Values estimated by a neural network for real and hypothetical materials (not calculations)

When Nb2Fe2PtO7 in P4/mmm is calculated with ML-r²SCAN, the −ε′/ε″ (633 nm) is 0.0. We ran ML-r2SCAN+U shifted to the HSE06 gap on Sr6Sc2Mn2As2WO18 in Cc and found that its νd is 22. We ran ML-r²SCAN on BaCaSi in P4/nmm and found that its amorphous limit of the lattice thermal conductivity is 0.46 W m⁻¹ K⁻¹. We ran ML-r2SCAN+rVV10 shifted to the HSE06 gap on CsRb2TlAt4 in Pccn, orthorhombic and found that its direct contribution to the absorption coefficient at 589 nm is 0 per μm.